Calculated results with some random noise added

{"compound": "SiC", "system": "interstitially diffusing O, q = 0, 3C", "method": "approximate r2SCAN", "remark": "r2SCAN's barrier changed by +0.33 eV from the smaller supercell to the larger, so it may not be converged in the cell's size", "migration barrier (in all three dimensions) [eV]": 2.48}
{"compound": "Y3Al5O12", "system": "Li_int, q = +1, garnet", "method": "approximate r2SCAN", "migration energy (in all three dimensions) [eV]": 0.3}
{"compound": "LiTaO3", "space_group": "R3c", "system": "interstitial Co [+1], rhombohedral, unpaired electrons: 2", "method": "approximate HSE06", "diffusion barrier (within the (0 0 1) plane) [eV]": 0.59}
{"compound": "ZrO2", "space_group": "P21/c", "system": "Fe migration by the interstitial mechanism, monoclinic, charge +3, unpaired electrons: 3", "method": "approximate r2SCAN", "remark": "If the spin changes on the way, to 5 unpaired electrons, the barrier in r2SCAN could be as low as 2.87 eV; If the spin changes on the way, to 5 unpaired electrons, the barrier in HSE06 could be as low as 2.59 eV", "migration barrier (along [1 0 1]) [eV]": 3.27}
{"compound": "Al2O3", "space_group": "R-3c", "system": "migration of interstitial gold, corundum, charge -1", "method": "approximate HSE06", "remark": "In r2SCAN a form with the displaced host atom further from the guest, or the host further rearranged, lies up to 0.1 eV below the lowest compact form", "kinetic barrier to long-range diffusion (in all three dimensions) [eV]": 1.3}
{"compound": "Ge", "space_group": "Fd-3m", "system": "-2 state of Se on Ge moving with a neighbouring V_Ge, diamond-cubic", "method": "approximate r2SCAN", "migration enthalpy (in all three dimensions) [eV]": 1.75}
{"compound": "InGaAs2", "space_group": "P-4m2", "system": "migration of interstitial N, ordered zinc-blende, charge 0, unpaired electrons: 1", "method": "approximate HSE06", "remark": "In r2SCAN, at the highest saddle, a mostly filled level lies 0.45 eV above the host's conduction edge, so with that method's gap the defect may not hold this charge there", "activation energy for migration (within the (0 0 1) plane) [eV]": 0.48}
{"compound": "Ta", "space_group": "Im-3m", "system": "vacancy-mediated W diffusion, bcc, on Ta's site, paired with a vacancy of Ta", "method": "approximate r2SCAN", "hopping barrier for long-range diffusion (in all three dimensions) [eV]": 1.61}